# Values estimated by a neural network for materials that may not exist

Within ML-DFT-r2SCAN, LuSbO4 (C2) is found to have a high-frequency dielectric constant ε∞ (r2SCAN) of 4.1. Within ML-r²SCAN with HSE06's shift, Hf–Al–Si–O–N glass (32.1 at.% Hf, 2.5 at.% Al, 1.1 at.% Si, 52.7 at.% O and 11.6 at.% N) (remark: a learned potential made the glass; this method failed a lab check) is found to have an estimated optical gap E_opt from Tauc extrapolation of 4.1 eV. Within ML-DFT-r2SCAN, Ti3Mo in contact with amorphous Al2O3 (remark: a learned potential made the glass; this method failed a lab check) is found to have a WF_eff of 3.7 eV. Ge–Mg–O–N glass (30.2 at.% Ge, 6.2 at.% Mg, 57.9 at.% O and 5.7 at.% N) was studied in an ML model of a learned potential, where its density (d) equals 3.5 g/cm3. Au21Ag12Pt2Pd (P-1, no. 2) was studied in ML-DFT-r2SCAN, where its E_f equals -0.1 eV atom⁻¹. Within ML-r²SCAN+rVV10 with HSE06 band edges, P213 PtAl(100) on P42/mnm SnO2(100) (remark: this method failed a lab check) is found to have an Ec − EF at the interface of -0.3 eV. Within ML-DFT-r2SCAN, BaZnInBIr2 (R-3m, no. 166) is found to have an E_f of -0.4 eV atom⁻¹. Within ML-DFT-r2SCAN, O solute in Cu at 750 K is found to have a free energy change per solute atom on segregation from the bulk to grain boundaries of -0.8 eV. Within ML-DFT-r2SCAN, SnTi (P213, no. 198) is found to have an average linear thermal expansivity at T = 300 K of 13 10⁻⁶/K. Within ML-r²SCAN+rVV10, Hf–Al–La–Zr–O–N glass (19.5 at.% Hf, 7.6 at.% Al, 5.4 at.% La, 3.6 at.% Zr, 60 at.% O and 3.8 at.% N) (remark: a learned potential made the glass) is found to have a mass per unit volume of 7.5 g/cm3. C8H24N4S20P4 (P-1, no. 2) was studied in ML-r²SCAN+rVV10, where its electron band mass equals 2.4 m_e. Within ML-r²SCAN+rVV10, F-43m CdS(111)A on P-3m1 BaMg2Sb2(10-11), fit 2 (remark: this method failed a lab check) is found to have a separation work of 0.9 J/m². Within ML-DFT-r2SCAN, WC on CdSe(10-10) is found to have an energy per unit interface area of 2.4 J/m². Within ML-RPBE, the (100) surface plane of TiSiO4 (Cmmm, no. 65) is found to have a ΔE_Cl (RPBE) of 1.1 eV. Within ML-DFT-r2SCAN, a neutral O-site vacancy (V(O)) in TaBe3BO7 (R3m, no. 160) (O-rich) is found to have an E_f of 6.9 eV. the interface of PbSnO3 with La0.5Y0.5Al0.5Sc0.5O3, coherently strained to (001)-oriented KTaO3 was studied in an ML model of a dielectric-dependent hybrid+SOC (remark: this method failed a lab check), where its conduction band step from the first layer to the second layer equals 2.8 eV. RuTi42N14O10 (R3m, no. 160) was studied in ML-DFT-r2SCAN, where its ρ(300 K) equals 94 μΩ-cm. Be2VN3 (Cmc21) was studied in ML-DFT-r2SCAN, where its mh* equals 1.1 m_e. Within ML-RPBE, the (310) surface plane of In3Zn9Zr2La6 (P4/m, no. 83) is found to have an E_ads of OH (RPBE) of -1.9 eV. The (11-26) surface plane of PdBi2CaO6 (R3, no. 146) (from the bulk band edges) was studied in ML-DFT-HSE06, where its E_vac − E_VBM equals 5.7 eV. Within ML-DFT-r2SCAN, IrCoZrHf (F-43m, no. 216) is found to have a rigidity modulus of 71 GPa. Within an ML model of the study of adsorption in HSE06 (starting from r²SCAN's structures), the (001) surface plane of Sn3Bi24ThTe12Se12Sr4 (Cm, no. 8) is found to have an E_ads of CO (HSE06) of -0.2 eV. Within ML-DFT-HSE06, Li on Sr's site in Cs2Ba2Sr2CaAl2As6 (P-1) (remark: further charges may be stable) is found to have a charge-state transition level (0/-) referenced to the VBM of 0.2 eV. Within ML-r²SCAN+rVV10, Al2O3 (100) (C2/m) on a TaAs (103) (I41md) substrate (remark: this method failed a lab check) is found to have a separation work of 0.4 J/m². Within ML-DFT-r2SCAN, PtAg10CrScMg5 (Pmm2, no. 25) is found to have a rigidity modulus of 29 GPa. YAsO4 (P-4m2, no. 115) was studied in ML-DD-r²SCANH with spin-orbit coupling, where its estimated VBM–CBM gap equals 7.6 eV. Within ML-r²SCAN+rVV10, the (100) surface of Y6AlIn2Te3 (P4/mmm) is found to have an E_vac − EF of 3.7 eV. amorphous Al59Ge35Ti6 oxynitride with 30% N was studied in ML-DFT-r2SCAN (remark: a learned potential made the glass), where its energy of formation equals -2.2 eV atom⁻¹. Ta–Si–O glass (21.2 at.% Ta, 8.6 at.% Si and 70.2 at.% O) was studied in ML-DFT-r2SCAN (remark: a learned potential made the glass), where its static dielectric constant equals 12. Hf incorporated on the Th sublattice (Hf(Th)) in ekanite (ThCa2Si8O20) was studied in ML-DD-RSH-CAM (remark: further charges may be stable), where its charge-state transition level (+/0) referenced to the VBM equals 2.4 eV. Ac4N2Te2S (C2/m, no. 12) (at a temperature of 300 K) was studied in ML-r²SCAN+rVV10, where its κ_lat without phonon-isotope scattering equals 3.0 W/mK. Within ML-RPBE, the (110) surface plane of BiZnMg (F-43m, no. 216) is found to have an E_ads of OH (RPBE) of -1.0 eV.